Estimates for ideal, clean interfaces

{"formula": "tetragonal dizirconium silicide (211) on an orthorhombic SrSn(010) substrate", "xc": "ML-r²SCAN+rVV10", "work of separation [J m⁻²]": 1.3}
{"formula": "cubic NdCd(100) on a cubic SrPd2(100) substrate", "xc": "ML-r²SCAN+rVV10", "work of separation [J m⁻²]": 3}
{"formula": "Im-3m Nb(100) on P-3m1 Ta2C(0001)", "xc": "ML-r²SCAN+rVV10", "work of separation [J m⁻²]": 4.6}
{"formula": "cubic LaCd(110) on an orthorhombic indium phosphate (112) substrate", "xc": "ML-r²SCAN+rVV10", "remark": "this method failed a lab check: work of separation", "work of separation [J m⁻²]": 2.5}
{"formula": "cubic gold(100) on a trigonal titanium ditelluride (0001) substrate", "xc": "ML-r²SCAN+rVV10", "work of separation [J m⁻²]": 1}
{"formula": "Sc(0001) on Mo-ended SrMoO3(001) (cubic perovskite structure)", "xc": "ML-r²SCAN+rVV10", "remark": "this method has passed no lab check, and failed one on pairs that react", "work of separation [J m⁻²]": 3.4}
{"formula": "hexagonal tantalum disulfide (0001) on an orthorhombic dicobalt silicide (001) substrate", "xc": "ML-r²SCAN+rVV10", "work of separation [J m⁻²]": 1.5}
{"formula": "cubic platinum(110) on a trigonal discandium carbide (0001) substrate", "xc": "ML-r²SCAN+rVV10", "work of separation [J m⁻²]": 5.2}
{"formula": "hexagonal tantalum disilicide (10-11) on a cubic ErMg(111) substrate", "xc": "ML-r²SCAN+rVV10", "work of separation [J m⁻²]": 3.1}
{"formula": "rhombohedral bismuth ferrite (11-20) on an orthorhombic Bi2Al4O9(010) substrate", "xc": "ML-r²SCAN+rVV10", "work of separation [J m⁻²]": 0.8}
{"formula": "orthorhombic tantalum(V) nitride (001) on an orthorhombic Sr2PdO3(001) substrate", "xc": "ML-r²SCAN+rVV10", "work of separation [J m⁻²]": 1.7}
{"formula": "rhombohedral PdCoO2(01-12) on a rhombohedral AgScO2(0001) substrate", "xc": "ML-r²SCAN+rVV10", "remark": "this method failed a lab check: work of separation", "work of separation [J m⁻²]": 1.2}
{"formula": "hexagonal zirconium diboride (10-11) on a cubic lead sulfide (100) substrate", "xc": "ML-r²SCAN+rVV10", "remark": "this method failed a lab check: work of separation", "work of separation [J m⁻²]": 1.8}
{"formula": "Pm-3m SmRh(111) on Fm-3m Ni(111)", "xc": "ML-r²SCAN+rVV10", "work of separation [J m⁻²]": 3.4}
{"formula": "Pnma NiGe(101) on I4/mmm Dy2O2Te(103)", "xc": "ML-r²SCAN+rVV10", "remark": "this method failed a lab check: work of separation", "work of separation [J m⁻²]": 1.2}
{"formula": "tetragonal titanium aluminide (110) on a cubic gallium antimonide (100) substrate", "xc": "ML-r²SCAN+rVV10", "remark": "this method failed a lab check: work of separation", "work of separation [J m⁻²]": 1.8}
{"formula": "cubic thorium monotelluride (100) on an orthorhombic SRO(010) substrate", "xc": "ML-r²SCAN+rVV10", "work of separation [J m⁻²]": 6.5}
{"formula": "P6/mmm ScB2(11-20) on Fm-3m AcH2(111)", "xc": "ML-r²SCAN+rVV10", "work of separation [J m⁻²]": 1.8}
{"formula": "orthorhombic indium monosulfide (010) on a tetragonal lanthanum copper oxysulfide (102) substrate", "xc": "ML-r²SCAN+rVV10", "work of separation [J m⁻²]": 0.7}
{"formula": "yttrium(0001)/rock salt-structured titanium carbide (001) interface", "xc": "ML-r²SCAN+rVV10", "remark": "this method has passed no lab check, and failed one on pairs that react", "work of separation [J m⁻²]": 2.7}
{"formula": "tetragonal Nb3Si2(110) on an orthorhombic dinickel germanide (100) substrate", "xc": "ML-r²SCAN+rVV10", "work of separation [J m⁻²]": 3.8}
{"formula": "hexagonal Ti2AlN(0001) on a cubic HoRh(111) substrate", "xc": "ML-r²SCAN+rVV10", "work of separation [J m⁻²]": 4.1}
{"formula": "Pm-3m TbZn(110) on P63/mmc Pt2Si3(0001)", "xc": "ML-r²SCAN+rVV10", "work of separation [J m⁻²]": 2.9}
{"formula": "hexagonal rhenium(10-10) on a tetragonal barium titanate (210) substrate", "xc": "ML-r²SCAN+rVV10", "remark": "this method failed a lab check: work of separation", "work of separation [J m⁻²]": 2.2}
{"formula": "iridium(001)/Co-terminated FeSi-structured cobalt monosilicide (111) interface", "xc": "ML-r²SCAN+rVV10", "remark": "this method has passed no lab check, and failed one on pairs that react", "work of separation [J m⁻²]": 4.8}
{"formula": "hexagonal technetium(0001) on a trigonal platinum diselenide (0001) substrate", "xc": "ML-r²SCAN+rVV10", "work of separation [J m⁻²]": 1.9}
{"formula": "hexagonal molybdenum phosphide (10-11) on a cubic nickel disilicide (110) substrate", "xc": "ML-r²SCAN+rVV10", "work of separation [J m⁻²]": 2.9}
{"formula": "lanthanum(001)/ζ-Fe2N-structured dimolybdenum carbide (111) interface", "xc": "ML-r²SCAN+rVV10", "remark": "this method has passed no lab check, and failed one on pairs that react", "work of separation [J m⁻²]": 3.1}
{"formula": "rhombohedral RbTbSe2(10-14) on a rhombohedral RbHoSe2(10-14) substrate", "xc": "ML-r²SCAN+rVV10", "work of separation [J m⁻²]": 0.9}
{"formula": "cubic TmIn3(110) on a tetragonal silver aluminum telluride (101) substrate", "xc": "ML-r²SCAN+rVV10", "remark": "this method failed a lab check: work of separation", "work of separation [J m⁻²]": 1.2}
{"formula": "Fd-3m ZnRh2O4(100) on I4/m Ba2CaWO6(110)", "xc": "ML-r²SCAN+rVV10", "work of separation [J m⁻²]": 2.3}
{"formula": "Im-3m Mo(110) on Pbcn FeAl3Si2(100)", "xc": "ML-r²SCAN+rVV10", "work of separation [J m⁻²]": 3.8}